All values below are estimates from a machine-learned model of what the named method would give, not calculations or measurements. Some random noise has been added.

For an interface holding Cl at an areal density of 12.8 nm^-2 between Pt(001) and Li-ended γ-LiAlO2-type LiAlO2(101) (remark: this method failed a lab check: a work of adhesion's change between two substrates), the ML-predicted r2SCAN+rVV10 separation energy per unit area (after relaxation, impurity kept on the side that minimizes the energy) is about 1.02 J/m².
The ML-predicted r2SCAN prediction for the relaxed work of adhesion of a film of Cu(111) on rutile-type IrO2(101) with 10.2 S atoms per square nanometre at the interface (remark: not checked against measurements) is 1.08 J/m2.
Modelling the interface between Ir(111) and baddeleyite-type HfO2(111) containing an amount of Cl equivalent to 1/2 ML (remark: not checked against measurements) with ML-predicted r2SCAN, one finds that the work of separation (relaxed separated slabs minus the joined interface, per unit area, with the impurity on its preferred side) is about 0.1 J/m².
Next is a layer of K(110) on a substrate of rock salt-type TaN(110) with F at 4.1 atoms per nm² sandwiched between them (remark: this method has passed no lab check, and failed one on pairs that react), where ML-predicted r2SCAN+rVV10 puts the relaxed separation work at 1.3 J/m2.
Q: What is the ML-predicted r2SCAN+rVV10 work of separation (relaxed separated slabs minus the joined interface, per unit area, with the impurity on its preferred side) for TiAl(101) in contact with BeAl2O4(101) (olivine structure) across an interface containing B at 0.62 monolayer coverage (remark: this method failed a lab check: a work of adhesion's change between two substrates)? A: about 1.5 J/m².
The table lists the ML-predicted r2SCAN relaxed separation energy per unit area for a layer of Ir(111) on a substrate of rock salt-type TaN(001) with 6.2e14 Ti atoms per square centimetre sandwiched between them (remark: not checked against measurements) as about 2.52 J/m².
Modelling the Nb(110)/TiAl-ended Ti3AlC(111) (antiperovskite structure) interface after the addition of 8.9 atoms/nm² of S (remark: this method has passed no lab check, and failed one on pairs that react) with ML-predicted r2SCAN+rVV10, one finds that the relaxed separation energy per unit area is 2.6 J/m2.
For the TiN(001)/CrB-type VB(111) boundary decorated with a sheet density of 7.6e14 P atoms per cm² (remark: not checked against measurements), the work of separation after relaxation at the ML-predicted r2SCAN level of theory is about 0.7 J/m².
ML-predicted r2SCAN+rVV10 puts the separation energy per unit area (after relaxation, impurity kept on the side that minimizes the energy) for the Re(0001)-on-MgWO4(-111) (wolframite structure) interface carrying 9.0 N atoms per square nanometre (remark: this method failed a lab check: a work of adhesion's change between two substrates) at 0.4 J/m2.
The interfacial work of separation for the Au(001)-on-CrB-type TaB(101) interface carrying 3.8e14 atoms/cm² of F (remark: not checked against measurements), according to ML-predicted r2SCAN, is 1.5 J/m².
The short answer is that the ML-predicted r2SCAN interfacial work of separation for the interface between Cu(001) and SiO2(101) (α-cristobalite structure) containing 8.6 N atoms per square nanometre (remark: not checked against measurements) is about 0.2 J/m².
